Nb3W5InS (P4mm), (101) surface by ML-r2SCAN -> WF 4.1 eV
vanadium phosphide (Fm-3m, cubic), (100) surface by ML-r2SCAN -> WF 4.6 eV
BaPdPtSc2 (P4/nmm, tetragonal), (101) surface by ML-r2SCAN -> WF 2.3 eV
zirconium monogermanide (I41/amd, tetragonal), (101) surface by ML-r2SCAN+rVV10 -> WF 3.7 eV
CsScSn2 (Fd-3m, cubic), (331) surface by ML-r2SCAN -> WF 2.7 eV
Sm2Ti2GaGe (Imma, orthorhombic), (110) surface by ML-r2SCAN -> WF 3.1 eV
IrPt2Zn3 (Cmmm, orthorhombic), (101) surface by ML-r2SCAN -> WF 4.9 eV
TaNb2Mo2 (I4/mmm, tetragonal), (110) surface by ML-r2SCAN -> WF 4.6 eV